Estimates, from a fitted model

Columns: ML-estimated direct gap [electronvolts]; ML-estimated static relative permittivity
Be1 Hg2 Se3 1.1 16.9
Ta0.5Hf0.5N0.2O1.8 3.5 28.5
Hf0.99P0.01S3 2.2 9.9
Cmc21 PtSnSe4 1.3 19.4
Sn0.93In0.07S 1.3 38.9
Ag2 Hg1 S4 Si1 2.3 11.6
Ag4 Bi5 Hg1 Se11 0.66 75
O21 Os1 P4 Sr1 Te4 2.1 10.6